These calculated values have been blurred a little, so none is exact

With approximate HSE06, we obtain for the Ga interstitial, q = +3 in YF3 in Pnma (orthorhombic) a diffusion barrier (along [0 1 0]) of 2.03 eV. With approximate r2SCAN, we obtain for the +3 state of mobile interstitial Al in SiO2 in P3221 (α-quartz) an activation energy for migration (along [0 0 1]) of 0.17 eV. With approximate HSE06, we obtain for Al_Ti + V_Ti complex with charge -5 in TiO2 (rutile) (remark: The guest and the vacancy have formal charges of one sign, so they may repel, and be kept together only by the definition) a rate-limiting migration barrier (in all three dimensions) of 1.39 eV. Calculations on substitutional Si on the Ta sublattice diffusing with a Ta vacancy in Ta in Im-3m (bcc) with approximate r2SCAN yield a long-range migration barrier (in all three dimensions) of 0.63 eV. Calculations on interstitial Co [+1] in LaAlO3 (rhombohedral) with approximate HSE06 (remark: At the highest saddle the closed shell isn't the lowest electronic state; If the spin changes on the way, to 2 unpaired electrons, the barrier in r2SCAN could be as low as 1.99 eV; If the spin changes on the way, to 2 unpaired electrons, the barrier in HSE06 could be as low as 1.74 eV) yield an energy barrier for diffusion (excluding formation) (along [1 2 -1]) of 3.29 eV. Calculations on Mn hopping via vacancies in Ag in Fm-3m (fcc, on Ag's site, paired with a vacancy of Ag) with approximate r2SCAN yield a migration enthalpy (in all three dimensions) of 0.62 eV. With approximate HSE06, we obtain for Mg(i)(+2) in ZrSiO4 in I41/amd (zircon-type) a migration barrier (along [0 0 1]) of 0.77 eV. With approximate r2SCAN, we obtain for Fe migration by the interstitial mechanism in YOF in R-3m (rhombohedral, charge +1, unpaired electrons: 3) a migration energy (within the (0 0 1) plane) of 2.53 eV. With approximate HSE06, we obtain for the +4 state of diffusing Si interstitials in ZnS in F-43m (zinc-blende) (remark: In r2SCAN a form with the displaced host atom further from the guest, or the host further rearranged, lies up to 0.5 eV below the lowest compact form) a migration barrier (in all three dimensions) of 2.27 eV. With approximate r2SCAN, we obtain for the Ge_Al-V_Al pair in Al (fcc) a migration barrier (in all three dimensions) of 1.07 eV. With approximate r2SCAN, we obtain for interstitial Ar in the 0 charge state in AlAs (zinc-blende) a migration barrier (in all three dimensions) of 0.72 eV. With approximate r2SCAN, we obtain for zirconium migration by the interstitial mechanism in ZnSe in F-43m (zinc-blende, charge +1, unpaired electrons: 3) (remark: The search reached its limit of time before it had tried every likely hop, so a lower path is likelier than usual; If the spin changes on the way, to 1 unpaired electrons, the barrier in r2SCAN could be as low as 0.78 eV) a migration barrier (in all three dimensions) of 1.3 eV.